Values estimated by a neural network for possibly hypothetical materials (not first-principles results).

ML-r2SCAN predicts that Ga2SeSiSr (Imm2) has an interband ε2 (1.5 eV) of 13.

ML-r2SCAN with HSE06 band edges gives a ruthenium diboride contact on silicon(111), with interfacial Te (remark: this method failed a lab check) a hole barrier of 0.8 eV.